Calculated results with some random noise added

When a nearest-neighbor pair of Si substituting for Sc and N replacing an O atom in cubic Sc2O3 (space group Ia-3) is calculated with approximate HSE06, the pair binding energy for a Fermi level at mid-gap is 0.81 eV.
We ran approximate HSE06 on the La-on-Hf substitution in the first coordination shell of the La_Hf substitutional defect in hafnon (HfSiO4) and found that its binding energy of the pair in charge state -2 is -0.2 eV.
We ran approximate HSE06 on the Al vacancy and an extra H atom between lattice sites side by side in θ-Al2O3 and found that its binding energy (positive if they attract) (v_Al(0) + H_i(+1) → v_Al–H_i(+1)) is 0.9 eV.
When the nearest-neighbour configuration of substitutional N on the O site and Sc occupying one Hf site in HfZrO4 (space group Pc) (an ordered alloy) is calculated with approximate HSE06, the binding energy with the Fermi level at the conduction band's bottom is -0.3 eV.